Properties predicted by machine learning (not simulated directly)

[ML-DFT-HSE06] Cs2Na6Sn8Se3S9 (P1, triclinic): electronic contribution to the dielectric constant = 5.7
[ML-DFT-HSE06] matlockite-type calcium hydride bromide: electronic contribution to the dielectric constant = 3.7
[ML-DFT-HSE06] BaSrYTaO6 (P21, monoclinic): electronic contribution to the dielectric constant = 3.9
[ML-DFT-HSE06] CsZnVO4·H2O (P1, triclinic): electronic contribution to the dielectric constant = 2.8